Surrogate-model predictions

film of TmTl(111) on BaCO3(100) by ML-r²SCAN+rVV10 (remark: this method failed a lab check: work of separation) → work of interfacial separation 1.3 J m-2
film of Bi3Se4(0001) on NiSi(111) by ML-r²SCAN+rVV10 → work of interfacial separation 1.5 J m-2
film of Ba2Nb5O9(001) on TiSi2(010) (Fddd) by ML-r²SCAN+rVV10 → work of interfacial separation 1.2 J m-2
film of BP(110) on Ca2Ge(100) by ML-r²SCAN+rVV10 → work of interfacial separation 1.1 J m-2
P63mc MoN(10-10) on I-43d Y2C3(100) by ML-r²SCAN+rVV10 → work of interfacial separation 2.4 J m-2
film of hexagonal NbN(10-10) on YB4(100) by ML-r²SCAN+rVV10 → work of interfacial separation 2.1 J m-2
I4/m Nb5Se4(110) on Im-3m Mo(100) by ML-r²SCAN+rVV10 → work of interfacial separation 2.6 J m-2
film of Li(110) on KLaS2(0001) by ML-r²SCAN+rVV10 (remark: this method failed a lab check: work of separation) → work of interfacial separation 0.5 J m-2
film of TaP(103) on Li(110) by ML-r²SCAN+rVV10 → work of interfacial separation 2.3 J m-2
film of HgF2(111) on Si(111) by ML-r²SCAN+rVV10 → work of interfacial separation 2.9 J m-2
P21/c MoO2(10-1) on P63mc AlN(0001)B by ML-r²SCAN+rVV10 (remark: this method failed a lab check: work of separation) → work of interfacial separation 1.9 J m-2
film of Ir3Si(110) on BiI3(01-12) by ML-r²SCAN+rVV10 (remark: this method failed a lab check: work of separation) → work of interfacial separation 2 J m-2